Estimates for ideal, clean interfaces

ML-r²SCAN+rVV10 predicts that the cubic Ir3Ge7(100)/hexagonal Mg(0001) interface has a work of separation of 1.95 J/m².
ML-r²SCAN+rVV10 predicts that Fd-3m Bi2Ru2O7(110) on I4/m Nb5Te4(100) has a work of separation of 1.41 J/m².
ML-r²SCAN+rVV10 gives the Os(0001)–C49-structured TiSi2(010) interface (remark: this method has passed no lab check, and failed one on pairs that react) a work of separation of 4.54 J/m².
ML-r²SCAN+rVV10 gives the Zn(0001)–C49-structured TiSi2(111) interface (remark: this method has passed no lab check, and failed one on pairs that react) a work of separation of 1.48 J/m².
ML-r²SCAN+rVV10 gives P4/nmm Ta2Se(001) on I41/amd Mo2N(001) a work of separation of 1.15 J/m².
ML-r²SCAN+rVV10 predicts that the fcc Pd(100)/orthorhombic IrSi(010) interface has a work of separation of 4.06 J/m².
ML-r²SCAN+rVV10 predicts that Pm-3n V3Ge(100) on P-3m1 HfSe2(0001) (remark: this method failed a lab check: work of separation) has a work of separation of 1.41 J/m².
ML-r²SCAN+rVV10 predicts that the cubic HfRu(110)/trigonal MgAl2C2(0001) interface (remark: this method failed a lab check: work of separation) has a work of separation of 2.48 J/m².
ML-r²SCAN+rVV10 gives the rhombohedral AlF3(11-20)/cubic BeS(110) interface a work of separation of 0.84 J/m².
ML-r²SCAN+rVV10 predicts that the tetragonal Ta2Ni(110)/cubic LaSe(100) interface has a work of separation of 2.63 J/m².
ML-r²SCAN+rVV10 gives the bcc Na(111)/cubic FeRh(100) interface a work of separation of 1.83 J/m².
ML-r²SCAN+rVV10 predicts that the fcc Cu(111)/tetragonal MnIr(110) interface has a work of separation of 3.7 J/m².
ML-r²SCAN+rVV10 gives the trigonal PtSe2(0001)/tetragonal CuAl2(211) interface a work of separation of 0.88 J/m².
ML-r²SCAN+rVV10 predicts that Pnma NiGe(001) on I41/a CaMoO4(001) (remark: this method failed a lab check: work of separation) has a work of separation of 0.63 J/m².
ML-r²SCAN+rVV10 predicts that the rhombohedral Tl2O(0001)/hexagonal GaN(10-10) interface has a work of separation of 0.7 J/m².
ML-r²SCAN+rVV10 predicts that the cubic Li2S(111)/SnSe(100) (Pnma) interface has a work of separation of 0.35 J/m².